{"compound": "Li2PdO2(017) surface", "space_group": "No. 71", "method": "ML-r²SCAN", "ionization potential [eV]": 4.24}
{"compound": "Hf29Ti4C14N13(101) surface", "space_group": "No. 2", "method": "ML-r²SCAN", "work function [eV]": 3.02}
{"compound": "Sr2MgGe2O7", "space_group": "No. 113", "system": "substitutional Zn impurity at the Ge site", "method": "ML-HSE", "remark": "further charges may be stable", "transition level above valence band (0/-1) [eV]": 1.82}
{"compound": "AlAs0.8125Sb0.1875/In0.125Ga0.875As on In0.125Ga0.875As(001)", "method": "ML-HSE06 + spin-orbit coupling", "remark": "this method failed a lab check", "electron barrier from the first layer into the second [eV]": -0.31}
{"compound": "RuNi4Ge6(10-1) surface", "space_group": "No. 5", "method": "ML-r²SCAN", "surface energy [J/m2]": 1.31}
{"compound": "NaBaAu4(111) surface", "space_group": "No. 216", "method": "ML-r²SCAN", "adsorption energy of F by r2SCAN [eV]": -1.91}
{"compound": "RuO2(101) [P42/mnm] on Nd2S3(101) [Pnma]", "method": "ML-r2SCAN+rVV10", "remark": "this method failed a lab check", "work of separation [J/m²]": 1.14}
{"compound": "P4/nmm SnO(001) on P6/mmm YCo5(0001)", "method": "ML-r2SCAN+rVV10", "remark": "this method failed a lab check", "work of separation [J/m²]": 1.93}
{"compound": "double-layer Hf5P2Te4", "method": "ML-r2SCAN+rVV10", "remark": "this method failed a lab check", "work of separation [J/m²]": 0.379}
{"compound": "CsSr3O(N3)2F3", "space_group": "No. 12", "method": "ML-r2SCAN+rVV10", "predicted band gap [eV]": 3.64}
{"compound": "Al(NH3)Br3", "space_group": "No. 160", "system": "substitutional Ag impurity at the Br site", "method": "an ML model of the study of a defect (r2SCAN, against HSE06's band edges)", "remark": "further charges may be stable", "defect's formation energy in mid-gap, under the growth that favours it [eV]": 2.48}
{"compound": "NbNiP2", "space_group": "No. 62", "method": "ML-r²SCAN", "bulk modulus [GPa]": 186}